Surrogate-model predictions

The Re$_\text{Hf}$–Zr$_\text{Hf}$ complex in ferroelectric orthorhombic hafnium oxide was studied in ML-HSE06, where its pairing energy ((Re$_\text{Hf}$–Zr$_\text{Hf}$)′ from Re$_\text{Hf}$′ + Zr$_\text{Hf}^{×}$, positive = bound) equals 0.03 eV.